Provenance: each value below was estimated by a machine-learned model emulating the named method, and none was calculated or measured. Some random noise has been added.

The surrogate r2SCAN number for the interfacial segregation energy of an interstitial Ag atom at the boundary between Ge(001) and a film of WSi2 (MoSi2 type) (remark: an idealized interface) is about -1.82 eV.
In surrogate r2SCAN, the segregation energy (minimum dopant energy over interface sites minus its energy within the semiconductor) associated with one Au atom in an interstitial position at the SiGe(001) face beneath a layer of Os (remark: an idealized interface) is about -2.2 eV.
Within the surrogate HSE06 approximation, the pair stabilization energy (energy saved by combining two neutral defects into a neutral complex) for substitutional Au on the Si site adjacent to Mo at a site normally held by Si in HfSiO4 (I41/amd) takes the value 1.9 eV.
Surrogate r2SCAN segregation energy (dopant energy at the best interface site minus that inside the semiconductor) for an interface between PdIn and Ge(001) containing Te on the Ge sublattice (remark: an idealized interface): -2.2 eV.
With surrogate r2SCAN, the segregation energy (minimum dopant energy over interface sites minus its energy within the semiconductor) for an interstitial Ag atom sitting between the amorphous Ba0.8La0.2O1.1 film and the Si(001) surface (remark: an idealized interface; a learned potential made the glass) is -1.1 eV.
Surrogate HSE06 | the Hf-on-Ge substitution and one Nb atom in place of a host Ge atom side by side in Ge (Fd-3m) | pair dissociation energy (energy needed to split the neutral pair into isolated neutral defects) | 2.2 eV
For the Cr(110)/N-ended ε-TaN-type TaN(11-21) boundary decorated with O at an areal density of 12.9 nm^-2 (remark: this method has passed no lab check, and failed one on pairs that react), the surrogate r2SCAN+rVV10 relaxed adhesion energy (work per area to split the interface, minimized over which surface keeps the impurity) is 1.28 J/m2.
Surrogate HSE06 predicts the interstitial binding energy (relative to the existing neutral cluster and a distant neutral interstitial, positive if bound) for a single Zn3V defect in germanium with an interstitial B atom attached to be 3.4 eV.
